| crystal | symmetry | theory | directionally averaged lattice thermal conductivity κl at 300 K for a monoisotopic composition (Peierls–Boltzmann equation, r2SCAN) [W m⁻¹ K⁻¹] |
|---|---|---|---|
| monoclinic Ga2HgCoTe3Se | Cm | ML-r2SCAN meta-GGA | 1.7 |
| rhombohedral Ba3AlBO6 | R3m | ML-r2SCAN meta-GGA | 2.3 |